# Neural-network predictions for real and hypothetical materials (not simulated directly)

ML-r2SCAN meta-GGA run on hexagonal Ru3Mg3SiAs2 (P-62m, No. 189), (11-21) surface plane finished: WF = 4.3 eV